According to ML-r2SCAN, quasi-harmonic to first order, Nb9V2Si [Pm-3n] has a mean linear thermal expansion at 300 K by r2SCAN of 6.8 10⁻⁶/K.

At the ML-HSE06 with spin–orbit coupling level, the interface of InGaSb (In content 43.75%) with AlAsP (P content 37.5%) on InP(001) (remark: this method failed a lab check) shows a hole barrier from the first layer into the second of 1.48 eV.

According to ML-r2SCAN+rVV10, from the Fermi surface, Ge3GaTe4 [I-42m, no. 121] has a mean plasma frequency of 3.19 eV.

According to ML-HSE06 with spin–orbit coupling, the interface of InAlAs (In content 93.75%) with AlAsSb (Sb content 93.75%) on In0.375Al0.625Sb(001) (remark: this method failed a lab check) has a hole barrier from the first layer into the second of -0.05 eV.

According to ML-r2SCAN with HSE06's shift, amorphous aluminum scandium oxynitride (Al0.92Sc0.08O0.965N0.357) (remark: a learned potential made the glass; this method failed a lab check) has a predicted Tauc gap of 4.73 eV.

At the ML-DFT-r2SCAN level, the Al(Re) alloy at 500 K shows a free energy of segregation to grain boundaries of -0.30 eV.

At the ML model of a dielectric-dependent hybrid with spin–orbit coupling level, the interface of Ba0.5Pb0.5HfO3 with SrSnO3 on BiScO3(001) (remark: this method failed a lab check) shows a hole barrier from the first layer into the second of 1.14 eV.

According to ML-DFT-r2SCAN, the MoTiC(02-21) surface [P3m1, no. 156] has a surface energy of 2.66 J/m2.

At the ML-DFT-r2SCAN level, RuLiRbF6 [P312, no. 149] shows a formation energy of -2.56 eV/atom.

According to ML-r2SCAN+rVV10, the ordered Sn0.25Si0.75(001) surface [P-4m2, no. 115] has a surface energy of 1.21 J/m2.

According to ML-DFT-r2SCAN, the ZnMgGeO4(001) surface [I-4m2, no. 119] has an ionization energy of 6.66 eV.

At the ML-DFT-r2SCAN level, Al4ZnAs4O [R3m, no. 160] (at 300 kelvin) shows an isotopically pure lattice thermal conductivity of 14.8 W/(m K).

At the ML-r2SCAN with HSE06 band edges level, a Mn(Ra) center in Mn2RaP2 [I4/mmm, no. 139] (at the defect's most favorable μ limit) (remark: further charges may be stable) shows a formation energy with Fermi level in mid gap of 1.75 eV.

According to an ML model of the study of a defect (r2SCAN, against HSE06's band edges), a S(i) center in Ti3Cu2O7 [P21/c, no. 14] (remark: further charges may be stable) has a defect's formation energy in mid-gap, under the growth that favours it of 3.43 eV.

According to ML-r2SCAN+rVV10, I41/amd Sn(100) on P63/mmc Ti2GaN(0001) (remark: this method failed a lab check) has a work of separation of 3.36 J/m².

At the ML-DFT-r2SCAN level, the (103) surface of Ca6Er6SiN [P4/mmm] shows a work function of 2.94 eV.

According to an ML model of a dielectric-dependent hybrid with spin–orbit coupling, YScO3/Ca0.5Pb0.5Sn0.25Ti0.75O3 on BaTiO3(001) (remark: this method failed a lab check) has an electron barrier from the first layer into the second of -2.99 eV.

At the ML-r2SCAN+rVV10 level, amorphous Te0.51Si0.41Se0.08 (remark: a learned potential made the glass) shows a formation energy of -0.01 eV/atom.

According to ML-r2SCAN+rVV10, cubic ZnAl2O4(110) on tetragonal TiAl(110) (remark: this method failed a lab check) has a work of separation of 2.25 J/m².

According to ML-DFT-r2SCAN, CuPd5Zn4 [P4/mmm] has a bulk modulus of 163 GPa.

According to ML-DFT-r2SCAN, Hf3Sc3Fe2Ni2RhAu [P1] has a predicted band gap of 0.00 eV.

At the ML-DFT-r2SCAN level, Ir6Co18Sc5Zr3Hf4 [Immm, no. 71] (remark: without LO-TO splitting) shows a highest zone-center phonon frequency of 316 cm-1.

At the ML-DFT-r2SCAN level, the Zr3Sr4O10(010) surface [Cmce, no. 64] (from the bulk band edges) shows an ionization energy of 4.52 eV.

At the ML model of a dielectric-dependent hybrid with spin–orbit coupling level, the interface of Sr0.5Ca0.5Hf0.25Sn0.75O3 with K0.5Na0.5SbO3 on K0.5Ag0.5TaO3(001) (remark: this method failed a lab check) shows an electron barrier from the first layer into the second of -3.43 eV.